{"compound": "Sc2SbTe", "space_group": "R-3m", "method": "ML-r2SCAN+rVV10", "states at Fermi level with spin-orbit coupling [per eV per atom]": 0.53}
{"compound": "Sc2Cr3Si", "space_group": "P63/mmc", "method": "ML-DFT-r2SCAN", "Debye temperature [K]": 476}